Estimated by a model fitted to DFT

α-Al2O3, indium at an aluminum site paired with a Zr_Al substitution | estimated HSE06 | binding energy (positive if they attract) (In_Al(0) + Zr_Al(+1) → In_Al–Zr_Al(+1)) 0.09 eV
β-Ga2O3 (space group C2/m), magnesium on the gallium site paired with a beryllium atom at an interstitial site | ML-estimated HSE06 | energy lowering upon pairing, Mg_Ga(-1) + Be_i(+2) → Mg_Ga–Be_i(+1) 1.16 eV
wurtzite AlN, Ti at a site normally held by Al adjacent to Li at an interstitial site | ML-estimated HSE06 | fixed-charge binding energy (q = +2) -0.47 eV
zinc-blende GaAs, nearest-neighbor pair of silicon on the arsenic site and lanthanum on the gallium site | ML-HSE06 | binding energy of the 0 complex 0.17 eV
zinc-blende InP (space group F-43m), B occupying one In site as a nearest neighbour of Ga occupying one P site | ML-estimated HSE06 | fixed-charge binding energy for B_In(0) + Ga_P(+2) → B_In–Ga_P(+2) 0.94 eV
bixbyite In2O3, nearest-neighbour pair of Ga at a site normally held by O and an interstitial F atom | ML-estimated HSE06 | binding energy of the 0 complex 1.2 eV
monoclinic HfO2, 1NN complex of interstitial Co with one O atom in an interstitial position | surrogate HSE06 | Fermi-level-dependent binding energy at mid-gap 1.42 eV
4H-SiC (space group P63mc), vanadium (V, which isn't a vacancy) on C's site next to interstitial vanadium (V, which isn't a vacancy) | ML-predicted HSE06 | binding energy (positive if they attract) (Fermi level at the valence band's top) -0.53 eV
wurtzite GaN, Li at an interstitial site directly beside substitutional F on the N site | estimated HSE06 | charge-conserving binding energy for F_N(+2) + Li_i(+1) → F_N–Li_i(+3) -1.01 eV
ZnTe (space group F-43m), complex of substitutional Zr on the Zn site and N on the Te sublattice at nearest-neighbour separation | ML-estimated HSE06 | binding energy (positive if they attract) (Fermi level at the conduction band's bottom) 0.56 eV
hexagonal BN, F_i interstitial paired with a Mn_i interstitial | surrogate HSE06 | binding energy with the Fermi level at the conduction band's bottom 0.54 eV
fluorite CeO2, Na_Ce substitution next to an extra, interstitial carbon atom | ML-predicted HSE06 | binding energy evaluated at mid-gap 3.17 eV
crystalline InGaZnO4, with Ga and Zn ordered in rows, Sn_In substitutional defect with Ti on the In sublattice as its nearest neighbour | surrogate HSE06 | binding energy associated with Sn_In(+1) + Ti_In(+1) → Sn_In–Ti_In(+2) -0.31 eV
monoclinic ZrO2, W on Zr's site next to interstitial Cu | ML-estimated HSE06 | charge-neutral pair binding energy 0.7 eV
anatase TiO2 (space group I41/amd), Sb on the Ti sublattice directly beside the Mg-on-Ti substitution | ML-estimated HSE06 | stabilization energy of the pair in Mg_Ti(-2) + Sb_Ti(+1) → Mg_Ti–Sb_Ti(-1) 0.24 eV
zinc-blende AlAs, F occupying one As site next to one Cr atom in an interstitial position | ML-HSE06 | binding energy of the complex formed via F_As(-1) + Cr_i(0) → F_As–Cr_i(-1) 1.53 eV
In0.5Ga0.5As, with In and Ga in alternate (001) planes (the real alloy is mostly random), complex of copper replacing an indium atom and a nitrogen interstitial | ML-estimated HSE06 | pair binding energy (Cu_In(-1) + N_i(+1) → Cu_In–N_i(0)) 0.99 eV
diamond, Si on C's site next to Sn on C's site | estimated HSE06 | fixed-charge binding energy for Si_C(0) + Sn_C(0) → Si_C–Sn_C(0) -3.18 eV
2H-MoS2 (space group P63/mmc), nearest-neighbor pair of a K_i interstitial and interstitial C | surrogate HSE06 | fixed-charge binding energy for C_i(-1) + K_i(+1) → C_i–K_i(0) 0.83 eV
diamond cubic Si, 1NN complex of the Si_i defect with one Co atom in an interstitial position | estimated HSE06 | charge-neutral pair binding energy 1.56 eV
α-quartz SiO2, interstitial Fe next to interstitial O | ML-estimated HSE06 | energy released by the reaction Fe_i(+2) + O_i(0) → Fe_i–O_i(+2) 0.96 eV
HfSiO4 (space group I41/amd), Mg on Si's site next to Y on Hf's site | surrogate HSE06 | charge-neutral pair binding energy 0.95 eV
HfZrO4 (space group Pc), Ga on Zr's site next to Si on Hf's site, an ordered alloy | ML-HSE06 | charge-conserving binding energy for Ga_Zr(-1) + Si_Hf(+1) → Ga_Zr–Si_Hf(0) 0.62 eV
cuprite Cu2O, Mg_Cu-Cr_i complex | surrogate HSE06 | binding energy at E_F = mid-gap 0.25 eV